Output of a DFT surrogate for possibly hypothetical materials (not first-principles results)

amorphous BO0.7N0.53 was studied in ML-r2SCAN+rVV10 (remark: a learned potential made the glass), where its E_form equals -1.76 eV/atom.

the ZnIr/amorphous Al2O3 interface was studied in ML-r2SCAN meta-GGA (remark: a learned potential made the glass), where its work of adhesion Wad for rigid separation equals 1.20 J m-2.